Within ML-DD-RSH-CAM, the F_{O} defect in C16H17BrO4 (P21) (remark: further charges may be stable) is found to have a transition level above valence band (0/-1) of 5.3 eV.